Typical value at room temperature, ML-estimated nanoindentation hardness of V2GaC: 5.4 GPa